Estimates for ideal, clean interfaces

| Crystal | Functional | Remark | W_sep [J m-2] |
|---|---|---|---|
| D03 LaMg3(100)/rhombohedral BaSnF6(10-10) | ML-predicted r2SCAN+rVV10 | this method failed a lab check: work of separation | 2.16 |
| rhombohedral RbHoSe2(10-14)/cubic ZnS(110) | ML-predicted r2SCAN+rVV10 | - | 0.39 |